# Neural-network predictions for materials that may not exist

When the monoclinic As3Mn2SbSeS7(51-5) surface (space group Cm) is calculated with ML-r2SCAN+rVV10, the surface energy per unit area is 0.4 J m-2. We ran ML-r2SCAN+rVV10 on the rhombohedral Bi2SeS2(11-20) surface (space group R3m) and found that its surface energy per unit area is 0.6 J m-2. We ran ML-DFT-r2SCAN on the tetragonal Zr6SnSi2(001) surface (space group P4/ncc) and found that its surface energy per unit area is 1.8 J m-2. We ran ML-DFT-r2SCAN on the orthorhombic Zr5FeZn2(010) surface (space group Pbam) and found that its surface energy per unit area is 1.7 J m-2. We ran ML-DFT-r2SCAN on the (11-20) surface of Zr3TaP3H4O18 (space group R3c) and found that its surface energy per unit area is 0.8 J m-2. We ran ML-DFT-r2SCAN on the monoclinic BaPtCl5(10-2) surface (space group C2/c) and found that its surface energy per unit area is 0.2 J m-2. We ran ML-r2SCAN+rVV10 on the orthorhombic CsKCdSnTe4(110) surface (space group Fdd2) and found that its surface energy per unit area is 0.3 J m-2. When the monoclinic GdSb15Br48(11-1) surface (space group Cm) is calculated with ML-r2SCAN+rVV10, the surface energy per unit area is 0.2 J m-2. When the trigonal BiSnSbO6(11-22) surface (space group P312) is calculated with ML-DFT-r2SCAN, the surface energy per unit area is 1.0 J m-2. When the orthorhombic CdSnAsP(121) surface (space group I212121) is calculated with ML-r2SCAN+rVV10, the surface energy per unit area is 0.8 J m-2. We ran ML-DFT-r2SCAN on the monoclinic ThSiSeS3(131) surface (space group C2) and found that its surface energy per unit area is 0.4 J m-2. We ran ML-r2SCAN+rVV10 on the orthorhombic GaRhSe3(010) surface (space group Pnma) and found that its surface energy per unit area is 0.5 J m-2. We ran ML-DFT-PBEsol on the cubic W4Ir4In3Zr(110) surface (space group P-43m) and found that its surface energy per unit area is 2.2 J m-2. When the (130) surface of YbZr2O4 (space group Cmcm) is calculated with ML-DFT-r2SCAN, the surface energy per unit area is 1.1 J m-2. We ran ML-DFT-r2SCAN on the triclinic AlCo3Tc3PO13(110) surface (space group P1) and found that its surface energy per unit area is 1.0 J m-2. We ran ML-DFT-r2SCAN on the rhombohedral RbK2AcI6(0001) surface (space group R3) and found that its surface energy per unit area is 0.1 J m-2.